ML-r²SCAN+rVV10 gives the ZrH₂(101) [I4/mmm]/SrMoO₄(001) [I4₁/a] interface (remark: this method failed a lab check) an ideal work of separation of 1.04 J/m^2. ML-r²SCAN+rVV10 gives the ZrN(100) [Fm3̄m]/PtS(112) [P4₂/mmc] interface (remark: this method failed a lab check) an ideal work of separation of 2.20 J/m^2. ML-r²SCAN+rVV10 predicts that the Tm₂O₂S(0001) [P3̄m1]/BaHI(001) [P4/nmm] interface (remark: this method failed a lab check) has an ideal work of separation of 0.27 J/m^2. ML-r²SCAN+rVV10 gives the Pt(111) [Fm3̄m]/KrF₂(211) [I4/mmm] interface (remark: this method failed a lab check) an ideal work of separation of 1.43 J/m^2.